ML-r2SCAN predicts that Ga7SnCo2 [I4/mmm] has a R at λ = 650 nm of 60.4 %.